Estimates for ideal, clean interfaces

When Fm-3m Ni(100) on Pnnm Pd2B(101) is calculated with surrogate r2SCAN+rVV10, the work of separation (WoS) is 4.04 J/m2.
We ran surrogate r2SCAN+rVV10 on a molybdenum phosphide (101̄0)/Pd₄Se(001) junction and found that its work of separation (WoS) is 3.49 J/m2.
We ran surrogate r2SCAN+rVV10 on I4/mmm Bi2O2Se(101) on Pmn21 Ag3PS4(010) and found that its work of separation (WoS) is 0.46 J/m2.
We ran surrogate r2SCAN+rVV10 on Hf(0001) on Al-ended AlB2(0001) (aluminium diboride structure) (remark: this method has passed no lab check, and failed one on pairs that react) and found that its interfacial cleavage energy is 3.78 J/m2.
When a molybdenum phosphide (101̄0)/strontium sulfide (100) junction is calculated with surrogate r2SCAN+rVV10 (remark: this method failed a lab check: work of separation), the work of separation (WoS) is 0.68 J/m2.
When a TiGa₃(001)/VTc(111) junction is calculated with surrogate r2SCAN+rVV10, the work of separation (WoS) is 4.3 J/m2.
We ran surrogate r2SCAN+rVV10 on a Hf₃Si₂(100)/LaRu₂(110) junction and found that its work of separation (WoS) is 4.28 J/m2.
We ran surrogate r2SCAN+rVV10 on a hexagonal molybdenum disulfide (0001)/KPrS₂(0001) junction and found that its work of separation (WoS) is 0.26 J/m2.
When Fd-3m ZnCr2O4(100) on I-4 ZnIn2Se4(100) is calculated with surrogate r2SCAN+rVV10, the work of separation (WoS) is 0.94 J/m2.
We ran surrogate r2SCAN+rVV10 on P63/mmc Cd(10-10) on P4/mbm Nb3B2(111) and found that its work of separation (WoS) is 2.57 J/m2.
When an YNi₂(110)/aluminum nitride (101̄0) junction is calculated with surrogate r2SCAN+rVV10 (remark: this method failed a lab check: work of separation), the work of separation (WoS) is 2.64 J/m2.
When a Pd₇Se₄(010)/Ti₅Se₄(110) junction is calculated with surrogate r2SCAN+rVV10, the work of separation (WoS) is 1.64 J/m2.
When tin(100) bonded to anti-rutile-type dititanium nitride (111) is calculated with surrogate r2SCAN+rVV10 (remark: this method has passed no lab check, and failed one on pairs that react), the interfacial cleavage energy is 1.99 J/m2.
We ran surrogate r2SCAN+rVV10 on Fd-3m Bi2Ru2O7(111) on P63mc InN(0001)B (remark: this method failed a lab check: work of separation) and found that its work of separation (WoS) is 2.44 J/m2.
We ran surrogate r2SCAN+rVV10 on a copper indium sulfide (101)/SrAs(101̄0) junction and found that its work of separation (WoS) is 1.26 J/m2.
We ran surrogate r2SCAN+rVV10 on a PtIn₂(110)/NbGa₃(001) junction and found that its work of separation (WoS) is 2.2 J/m2.